Estimates, from a fitted model

# ML-estimated work function [eV]; ML-estimated thermal conductivity [W/(m K)]; ML-estimated bulk modulus [GPa]
TiSn6 is 4.32 20.2 66
V1.13Se1.83Te0.17 is 5.14 1.49 60
SbSF is 5.33 1.72 26
RbSm0.2Sb0.8S2 is 4.26 0.61 20
PrTe4.696B1.174 (Pm-3m) is 4.61 3.55 39
Nb5Si6 is 4.42 20.0 200
TmPtGe is 3.50 15.6 140
TlBi0.31Sb0.69Te2 is 4.77 0.79 36
PdFeO2 is 4.81 78 180
Sc4O is 3.60 11.1 80
In0.1Ga0.9S is 5.51 3.88 35
S4Br3 is 5.05 1.16 8
LuFe0.6Al0.4O3 (P6_3cm) is 4.59 5.2 190
Bi1.75Sb0.25Te2.4S0.6 is 5.11 0.80 40
CeP2 is 3.83 2.96 79
ErCoTe3 is 4.83 1.24 50
Si0.04B3.96C is 5.11 81 230
V2SnTe4 is 4.70 1.23 50
Co85Si15 (Im-3m) is 4.67 28.0 200
Tb3La2Si4 is 3.06 3.28 72
Gd0.8Dy0.2B6.09 is 3.68 31.8 170
Ba3Si7 is 3.19 2.45 31
HfO4Ti0.75Zr0.25 (P-1) is 5.08 2.65 170
NbC2 is 4.32 61 290